Estimates from a network trained on simulations for possibly hypothetical materials (not calculations)

ML-r²SCAN gives K2ZnP2O6 [C2] a m_h of 2.79 mₑ.

ML-RPBE gives the (0 0 1) surface plane of Cu3 O4 Ra1 [Cmmm, No. 65] an energy of nitrogen adsorption with the revised Perdew–Burke–Ernzerhof (RPBE) functional of 2.18 eV.

ML-r²SCAN gives vanadium diantimonide in contact with 3C-SiC(110) an interfacial energy per unit area (γ_int) of 2.23 J m⁻².

ML-r²SCAN predicts that Ni2 Ti1 Zn1 [P4/mmm, No. 123] has a Drude plasma energy ħΩ_p of 4.76 eV.

ML-r²SCAN predicts that Hf2 Pd4 Sb4 Ti1 [I-42m, No. 121] has a conduction-band effective mass of 0.93 mₑ.

ML-r²SCAN gives Ti with La in solid solution (450 K) a segregation free energy at grain boundaries (ΔF_seg) of -0.47 eV.

ML-r²SCAN predicts that Mg1 Zn2 Zr2 [Cmmm, No. 65] has a predicted band-gap energy of 0.00 eV.

ML-r²SCAN predicts that a neutral O vacancy defect (VO) in Bi1 O3 Sc1 [R-3c, No. 167] (O-rich) has a ΔE_f of 4.64 eV.

ML-r²SCAN gives Al5 Co3 Fe8 V1 [Pmmm, No. 47] a predicted band-gap energy of 0.00 eV.

ML-r2SCAN+U predicts that Nb3V3Zn2P6O26 [P42/nmc] has a m_h of 20.3 mₑ.

ML-r2SCAN with HSE06 band edges predicts that a substitutional Li impurity at the Cd site (LiCd) in As2 Cd1 O6 [Pbcn, No. 60] (in the growth that favours it most) (remark: further charges may be stable) has an E_form (E_F at midgap) of 1.13 eV.

ML-r2SCAN on a learned potential's paths predicts that Pd migration by the interstitial mechanism in BaPd2Si2 [I4/mmm] (path: the easiest) has a diffusion barrier of 0.57 eV.

ML-HSE gives La on Li's site in LiLaO2 [P21/c] (remark: further charges may be stable) a trap level E_t − E_v (-/0) of 4.67 eV.

ML-r2SCAN with HSE06 band edges predicts that niobium monoxide in contact with InAlAs2(110) (remark: this method failed a lab check) has an electron barrier height of 0.62 eV.

ML-r2SCAN+U predicts that the (110) surface of Cs3MnF7 [P4/mbm] has a surface energy σ of 0.22 J m⁻².

ML-r2SCAN+rVV10 gives O6 Se1 Ti2 Tl6 [Pmmn, No. 59] a bulk modulus of 24.0 GPa.